Machine-learning estimates, not calculations

ML-r²SCAN+rVV10 gives Fm-3m CaS(100) on R-3m Al4C3(0001) a work of separation of 0.58 J/m2. ML-r²SCAN+rVV10 gives Cmcm NiB(110) on Fm-3m Rb2PtCl6(110) (remark: this method failed a lab check: work of separation) a work of separation of 0.61 J/m2. ML-r²SCAN+rVV10 predicts that a Cr (110)/Mo-terminated Mo3Si (001) stack (remark: this method has passed no lab check, and failed one on pairs that react) has a work of separation of 4.01 J/m2. ML-r²SCAN+rVV10 predicts that tetragonal ZnF2 (100) grown on perovskite NdScO3 (100) has a work of separation of 1.96 J/m2.